1. melt-quenched amorphous SiAlTiScON (18.1 at.% Si, 16.6 at.% Al, 2.8 at.% Ti, 2 at.% Sc, 42.4 at.% O and 18.2 at.% N): an ML model of a learned potential ρ 2.85 g/cm3
2. P4/nmm ZrSiS(001) on P-6m2 MoP(10-10): ML-r²SCAN+rVV10 (remark: this method failed a lab check) separation work 0.47 J/m²
3. triclinic ZnSrF7 (P-1): ML-HSE06 predicted energy gap 2.17 eV
4. monoclinic CaMgTa4Nb4Se16 (Pm): ML-HSE06 predicted energy gap 0.00 eV
5. tetragonal Nb8AlC4 (P4/mmm): ML-r²SCAN bulk elastic modulus 220 GPa
6. melt-quenched amorphous S-Te-Ge-As (37 at.% Te, 13 at.% Ge and 11 at.% As, balance S): ML-r²SCAN+D3 (remark: a learned potential made the glass) ΔE_form -0.06 eV atom⁻¹
7. hexagonal Ca3Nb2Ni4Se3O18 (P63/m): ML-r²SCAN r2SCAN-calculated ε_inf 4.12
8. monoclinic CaH2P4O12 (P21/c): ML-r²SCAN bulk elastic modulus 32.7 GPa
9. tetragonal ZnCN2(110) contacted by tetragonal TaO2(110): ML-r²SCAN+rVV10 with HSE06 band edges (remark: this method failed a lab check) electron barrier height 2.06 eV
10. amorphous As14Sb9Se77: ML-r²SCAN with HSE06's shift (remark: a learned potential made the glass; this method failed a lab check) predicted Tauc-plot optical bandgap 1.38 eV
11. trigonal MnFe3N5 (P3m1): ML-r²SCAN enthalpy of formation -0.06 eV atom⁻¹
12. RuTeSe (Pbca), Ru migration by the vacancy mechanism, charge: 1, path: the easiest: ML-HSE06 on a learned potential's paths activation barrier for hopping 2.73 eV
13. triclinic samarium arsenate (P-1): ML-r²SCAN (remark: without LO-TO splitting) highest optical phonon frequency at Γ 900 cm⁻¹
14. NaBeAs (P63/mmc): ML-HSE06 predicted energy gap 1.94 eV
15. tetragonal PdCuAl4(115) surface (P4/mmm): ML-r²SCAN WF 4.50 eV
16. orthorhombic Ag2Ru5Te12 (Pmn21): ML-r²SCAN+rVV10 bulk elastic modulus 96 GPa